Task: estimate the ML-r²SCAN+rVV10, without spin-orbit coupling, over all directions result for ordered Sn$_{0.1}$Ge$_{0.9}$ [I$\bar{4}$m2, no. 119].
Answer: mean electron mass 0.085 electron masses

Q: What does ML-r2SCAN give for H7 Sb2 Si2 [P$\bar{1}$, no. 2]?
A: The mean electron mass is 0.58 electron masses.

Task: estimate the ML-r²SCAN+rVV10 result for B2 F16 H6 Pb1 Zn1 [Amm2, no. 38].
Answer: mean electron mass 1.49 electron masses

Q: What does ML-r²SCAN+U give for Al1 Gd1 O6 Sr2 [P2$_{1}$/c, no. 14]?
A: The mean electron mass is 1.99 electron masses.